| Compound | Space group | Theory | Predicted band gap [eV] |
|---|---|---|---|
| PdTiSe4 | P2/m, no. 10 | ML-DFT-HSE06 | 0.00 |